Predictions of a model fitted to DFT for real and hypothetical materials (not calculations)

ML-r²SCAN+rVV10 shifted to the HSE06 gap gives BaC2O2N4·3H2O (Pnma, no. 62) a refractive index at long wavelengths of 1.7.
ML-r²SCAN+rVV10 shifted to the HSE06 gap predicts that Si6H22CuN4O8 (P-1, no. 2) has a refractive index at long wavelengths of 1.53.